Estimates from a network trained on simulations (not simulated directly).

[ML-r2SCAN meta-GGA] Hf3ZnC3Ge2 in P-3m1: bulk modulus = 155 GPa
[ML-HSE06 with spin–orbit coupling] In0.375Ga0.625As0.375Sb0.625/In0.5Al0.5As0.75Sb0.25, (001) orientation, at the in-plane lattice constant of GaAs0.8125P0.1875 (remark: this method failed a lab check): hole barrier from the first layer into the second = 0.63 eV
[an ML model of the study of adsorption in HSE06+D4 (starting from r2SCAN's structures)] SrHfSnS5 in P21/m, (201) surface: adsorption energy of S by HSE06+D4 = 0.26 eV
[ML-DD-RSH-CAM] magnesium phosphide Mg3P2 in P42/nmc, C_P center (remark: further charges may be stable): transition level above valence band (0/-1) = 0.67 eV
[ML-r2SCAN+rVV10 with HSE06 band edges] LaCuOS(001)/ZnGa2S4(100): valence offset (film less substrate) = 2.44 eV
[ML-DFT (PBEsol)] Hf3OB8 in P-6m2: shear modulus = 187 GPa
[ML-r2SCAN meta-GGA] Y14AlFe3RuAu3 in P2/m: plasma frequency = 1.54 eV
[ML-HSE06 hybrid DFT] PH18O5F13 in Fdd2: predicted band gap = 8.86 eV
[ML-r2SCAN+U+rVV10] In2UBr6 in P21/c: hole mass = 5.9 m_e
[ML-r2SCAN meta-GGA] amorphous SiO2/HfO2 stack with an oxide layer whose cations are 50% tantalum and 50% tellurium (remark: a learned potential made the glass; this method failed a lab check; the HfO2 is largely crystalline): threshold shift = -0.670 V
[ML-r2SCAN+U+rVV10] cesium titanium oxide Cs2Ti2O5 in C2/m, (100)-oriented surface: ionization energy = 3.92 eV
[ML-r2SCAN meta-GGA] HfSb2O7(110) in C2/c: ionization energy = 7.67 eV
[ML-r2SCAN meta-GGA] YAg2SbS4 in P2/m: bulk modulus = 69 GPa
[ML-HSE06 hybrid DFT] calcium lutetium nitride Ca3LuN3 in P4/mmm, (210)-oriented surface, from the bulk band edges: ionization energy = 2.64 eV
[ML-r2SCAN meta-GGA] Na3(CN2)(N3) in Pm-3m, neutral V_N center, N-rich conditions: defect formation energy = 1.84 eV
[ML-r2SCAN meta-GGA] Ta alloyed with W (T = 850 K): free energy of segregation to grain boundaries = -0.12 eV